Estimates, from a fitted model

For each compound: ML-estimated band gap [electron-volts]; ML-estimated atomic volume [Å³]; ML-estimated H_V [GPa]
H6O2PdS2 | 2.46, 11.84, 1.5
BaLi0.94N0.06H3 | 3.26, 13.04, 3.1
O5PbS3Sc2 | 2.86, 16.47, 3.8
MgSi0.96As2Fe0.04 | 1.77, 23.1, 6.4
CsN3Si2 | 4.83, 13.63, 16
Cs2PdF0.6I1.4Br4 | 1.40, 35.0, 0.8
Ag2O3P | 2.91, 13.53, 2.3
GeSb3.8As0.2Te7 | 0.40, 30.9, 0.68